# Surrogate-model predictions for possibly hypothetical materials

crystal & theory & free energy of segregation to grain boundaries [eV] \\
\hline
Pt host with Ti solute at T = 600 K & ML-r²SCAN & 0.02 \\
Rh host with Ta solute at T = 650 K & ML-r²SCAN & -0.18 \\
Ta host with Be solute at T = 400 K & ML-r²SCAN & -1.72 \\
Cu host with Ga solute at T = 800 K & ML-r²SCAN & -0.22 \\
Ag host with Na solute at T = 850 K & ML-r²SCAN & -0.23 \\
Al host with Tl solute at T = 700 K & ML-r²SCAN & -0.75 \\
W host with Y solute at T = 650 K & ML-r²SCAN & -1.87 \\
Ni host with Br solute at T = 550 K & ML-r²SCAN & -1.27 \\
Mo host with N solute at T = 450 K & ML-r²SCAN & -2.22 \\
Ti host with As solute at T = 400 K & ML-r²SCAN & -0.48 \\
Ga in W at 400 K & ML-r²SCAN & -1.02 \\
Mo host with H solute at T = 800 K & ML-r²SCAN & -0.81 \\
Fe in Ru at 450 K & ML-r²SCAN & -0.28 \\
Au host with Al solute at T = 850 K & ML-r²SCAN & -0.28 \\
Ru host with H solute at T = 600 K & ML-r²SCAN & -0.50 \\
Cu host with Te solute at T = 750 K & ML-r²SCAN & -0.92 \\
Au host with Ir solute at T = 850 K & ML-r²SCAN & -0.06 \\
Pd host with Se solute at T = 400 K & ML-r²SCAN & -0.80 \\
Ti host with Cu solute at T = 550 K & ML-r²SCAN & -0.40 \\
Mo host with Al solute at T = 850 K & ML-r²SCAN & -0.22 \\
Ru host with Zr solute at T = 800 K & ML-r²SCAN & -0.61 \\
Ir host with Zr solute at T = 450 K & ML-r²SCAN & -0.80 \\
In in Cu at 450 K & ML-r²SCAN & -0.57 \\
Pd host with La solute at T = 600 K & ML-r²SCAN & -0.94 \\